Formula & Symmetry & Case & Theory & Remark & Result \\
\hline
Pd6Ir3Mn3Zr5Mg3 & No. 216 & neutral Ir vacancy, in the iridium-rich limit & ML-r²SCAN & - & formation energy 2.1 eV \\
C8H4MnO4 & No. 13 & - & ML-r²SCAN+rVV10 & - & hole mass 20 m_e \\
amorphous B48Si35Sr17 oxynitride with 34% N & - & - & ML-r²SCAN with HSE06's shift & a learned potential made the glass; this method failed a lab check & predicted Tauc gap 5.2 eV \\
ordered CdTe0.2S0.8 & No. 119 & Ga on the Cd site & ML-r²SCAN+rVV10 with HSE06 band edges & further charges may be stable & transition level above valence band (+1/0) 1.3 eV \\
Sn(100) on La2SiO5(100) (X1 oxyorthosilicate structure) & - & - & ML-r²SCAN+rVV10 & this method failed a lab check & work of separation 0.7 J/m² \\
β-Al0.75In0.5Ga0.75O3/β-Ga2O3 heterostructure (substrate: β-Al0.75Ga1.25O3(−201)) & - & - & an ML model of a dielectric-dependent hybrid + spin-orbit coupling & this method failed a lab check & electron barrier from the first layer into the second -0.1 eV \\
film of Zr3Au on H-terminated diamond(110) & - & - & ML-r²SCAN with HSE06 band edges & this method failed a lab check & electron barrier 4.7 eV \\
YGd4Se2O & No. 40 & - & ML-r²SCAN & - & bulk modulus 71 GPa \\